These calculated values have been blurred a little, so none is exact

rocksalt NTi, diffusion of titanium-site rhenium via titanium vacancies
functional: approximate r2SCAN
ΔE<sub>m</sub> for 3D migration: 4.29 eV

ordered zincblende Si<sub>0.5</sub>Ge<sub>0.5</sub>, interstitial nickel diffusion, net charge 0
functional: approximate r2SCAN
ΔE<sub>m</sub> for 3D migration: 0.13 eV

zincblende AlAs, diffusion of aluminum-site beryllium via aluminum vacancies, net charge -4
functional: approximate r2SCAN
remark: The guest and the vacancy have formal charges of one sign, so they may repel, and be kept together only by the definition
ΔE<sub>m</sub> for 3D migration: 1.67 eV

rutile GeO<sub>2</sub>, interstitial magnesium diffusion, doubly positive
functional: approximate r2SCAN
migration energy along [0 0 1]: 0.36 eV

zincblende GaP, interstitial boron diffusion, singly positive
functional: approximate r2SCAN
ΔE<sub>m</sub> for 3D migration: 0.69 eV

zircon-type HfO<sub>4</sub>Si, interstitial silver diffusion, singly positive
functional: approximate r2SCAN
migration energy along [0 0 1]: 0.52 eV

monoclinic HfO<sub>2</sub>, interstitial potassium diffusion, singly positive
functional: approximate HSE06
migration energy along [0 1 0]: 2.38 eV

fcc Rh, diffusion of rhodium-site titanium via rhodium vacancies
functional: approximate r2SCAN
ΔE<sub>m</sub> for 3D migration: 2.01 eV

α-quartz O<sub>2</sub>Si, interstitial carbon diffusion, net charge 0
functional: approximate r2SCAN
remark: The r2SCAN search in 72 sites also met a path whose top is at only about 2.5 eV; The lowest form's or the saddle's largest moves, in the smaller cell and then in HSE06, add up to over 0.8 Å, so HSE06's value is less sure
ΔE<sub>m</sub> for 3D migration: 3.43 eV

zincblende BN, interstitial phosphorus diffusion, singly positive
functional: approximate r2SCAN
remark: At the highest saddle the closed shell isn't the lowest electronic state
ΔE<sub>m</sub> for 3D migration: 4.28 eV

diamond-cubic Si, interstitial zinc diffusion, net charge 0
functional: approximate r2SCAN
ΔE<sub>m</sub> for 3D migration: 0.9 eV

orthorhombic NiSi, diffusion of nickel-site zirconium via nickel vacancies
functional: approximate r2SCAN
migration energy along [0 1 0]: 2.4 eV

3C-CSi, diffusion of silicon-site oxygen via silicon vacancies, doubly negative, unpaired electrons: 2
functional: approximate HSE06
remark: If the spin changes on the way, to 0 unpaired electrons, the barrier in r2SCAN could be as low as 6.79 eV; If the spin changes on the way, to 0 unpaired electrons, the barrier in HSE06 could be as low as 6.85 eV; In r2SCAN, in the smaller cell, this record's own spin lies at only 7.41 eV at the highest saddle of the path with 0 unpaired electrons
ΔE<sub>m</sub> for 3D migration: 8.7 eV

zincblende SeZn, interstitial chromium diffusion, singly positive, unpaired electrons: 5
functional: approximate r2SCAN
ΔE<sub>m</sub> for 3D migration: 0.53 eV

Al2O3 (C2/m), P migration by the interstitial mechanism, θ-phase, charge -1
functional: approximate HSE06
remark: The lowest form's or the saddle's largest moves, in the smaller cell and then in HSE06, add up to over 0.8 Å, so HSE06's value is less sure
migration energy along [0 1 0]: 0.49 eV

SnO (P4/nmm), Pt migration by the interstitial mechanism, tetragonal, charge 0
functional: approximate r2SCAN
migration energy barrier E<sub>m</sub> parallel to the (0 0 1) plane: 0.4 eV

rhombohedral AlLaO<sub>3</sub>, interstitial cobalt diffusion, net charge 0, unpaired electrons: 1
functional: approximate r2SCAN
ΔE<sub>m</sub> for 3D migration: 1.52 eV

cuprite Cu<sub>2</sub>O, interstitial tungsten diffusion, doubly positive
functional: approximate r2SCAN
remark: At the lowest form or the saddle a carrier is only weakly bound, and spreads over much of the supercell; The lowest form's or the saddle's largest moves, in the smaller cell and then in HSE06, add up to over 0.8 Å, so HSE06's value is less sure
ΔE<sub>m</sub> for 3D migration: 1.22 eV

zincblende SZn, interstitial chromium diffusion, singly positive, unpaired electrons: 5
functional: approximate HSE06
ΔE<sub>m</sub> for 3D migration: 0.29 eV

ordered crystalline GaInO<sub>4</sub>Zn, interstitial tungsten diffusion, net charge +4
functional: approximate HSE06
remark: In r2SCAN a form with the displaced host atom further from the guest, or the host further rearranged, lies up to 0.8 eV below the lowest compact form
migration energy along [0 1 0]: 1.33 eV

La2O3 (P-3m1), Sc migration by the vacancy mechanism, hexagonal, on La's site, paired with a vacancy of La, charge -3
functional: approximate HSE06
migration energy barrier E<sub>m</sub> parallel to the (0 0 1) plane: 1.87 eV

Ge (Fd-3m), Mo migration by the interstitial mechanism, diamond-cubic, charge 0
functional: approximate r2SCAN
remark: At the highest saddle the closed shell isn't the lowest electronic state; If the spin changes on the way, to 2 unpaired electrons, the barrier in r2SCAN in the smaller cell could be as low as 0.80 eV; If the spin changes on the way, to 4 unpaired electrons, the barrier in r2SCAN could be as low as 0.80 eV; If the spin changes on the way, to 4 unpaired electrons, the barrier in HSE06 could be as low as 0.87 eV
ΔE<sub>m</sub> for 3D migration: 1.98 eV

wurtzite GaN, diffusion of nitrogen-site fluorine via nitrogen vacancies, triply positive
functional: approximate r2SCAN
remark: The guest and the vacancy have formal charges of one sign, so they may repel, and be kept together only by the definition
migration energy barrier E<sub>m</sub> parallel to the (0 0 1) plane: 3.35 eV

rutile O<sub>2</sub>Ti, interstitial gold diffusion, singly positive
functional: approximate r2SCAN
migration energy along [0 0 1]: 0.88 eV